Estimates for ideal, clean interfaces

estimated r²SCAN+rVV10 predicts that Pmmn Cu3Sn(001) on R-3m Cs2O(0001) (remark: this method failed a lab check: work of separation) has an interface separation energy of 0.5 J/m2. estimated r²SCAN+rVV10 gives Fm-3m SrF2(111) on Fm-3m GeTe(100) an interface separation energy of 0.2 J/m2. estimated r²SCAN+rVV10 predicts that a rutile IrO2 (110)/cubic KMgF3 (100) junction (remark: this method failed a lab check: work of separation) has an interface separation energy of 1.3 J/m2. estimated r²SCAN+rVV10 predicts that a tetragonal Nb5Te4 (100)/α-W (110) junction has an interface separation energy of 1.6 J/m2. estimated r²SCAN+rVV10 gives a spinel Co3O4 (110)/tetragonal InGaP2 (100) [zincblende (110)] junction an interface separation energy of 1.7 J/m2. estimated r²SCAN+rVV10 gives a cubic BaMoO3 (100)/hexagonal Ti2InN (0001) junction an interface separation energy of 3.8 J/m2. estimated r²SCAN+rVV10 predicts that a D03 Fe3Si (100)/α-B6O (0001) junction (remark: this method failed a lab check: work of separation) has an interface separation energy of 3.9 J/m2. estimated r²SCAN+rVV10 predicts that a cubic TiW (110) [bcc (110)]/cubic SnTe (110) junction (remark: this method failed a lab check: work of separation) has an interface separation energy of 2.3 J/m2.